ML-HSE gives a (001)-oriented surface of Cd2Mg2TePo3 [C2, No. 5] (from the bulk band edges) a VBM depth below vacuum of 5.71 eV.
ML-r2SCAN with HSE06's shift gives glassy (Al2O3)0.471(HfO2)0.368(TiO2)0.162 (remark: a learned potential made the glass; this method failed a lab check) a predicted E_Tauc of 4.35 eV.
ML-r²SCAN gives the neutral Co vacancy (V_Co) in CoMnP [F-43m, No. 216] (Co-rich) a ΔEf of 0.57 eV.
ML-r²SCAN gives amorphous Fe80B6Ni11C3 (remark: a learned potential made the glass) an energy of formation from the elements of 0.11 eV atom⁻¹.